Estimates from a network trained on simulations for real and hypothetical materials (not simulated directly).

an ML model of the study of a defect (r2SCAN+rVV10, against HSE06's band edges) run on arsenic(III) telluride [R-3m, No. 166], cesium interstitial defect (remark: further charges may be stable) finished: defect's formation energy in mid-gap, under the growth that favours it = 3.40 eV